| Crystal | Method | Remark | Static dielectric constant |
|---|---|---|---|
| amorphous TeO$_2$-TiO$_2$-Nb$_2$O$_5$-Bi$_2$O$_3$ (40.2 mol% TiO$_2$, 8.6 mol% Nb$_2$O$_5$ and 6.3 mol% Bi$_2$O$_3$, balance TeO$_2$) | ML-r²SCAN | a learned potential made the glass | 25.6 |